Surrogate-model predictions

| Crystal | Space group | Case | Method | Result |
|---|---|---|---|---|
| polar orthorhombic HfO2 | - | complex of sodium replacing a hafnium atom and interstitial nitrogen | ML-predicted HSE06 | defect-pair binding energy for Na_Hf(-3) + N_i(+1) → Na_Hf–N_i(-2) 1.38 eV |
| 4H-SiC | - | one Cl atom in place of a host C atom as a nearest neighbour of the W_C substitutional defect | ML-predicted HSE06 | binding energy (positive if they attract) (Fermi level at mid-gap) -0.52 eV |
| monoclinic ZrO2 | P21/c | nearest-neighbour configuration of substitutional Ni on the Zr site and Al on the Zr sublattice | surrogate HSE06 | binding energy of the neutral pair 0.94 eV |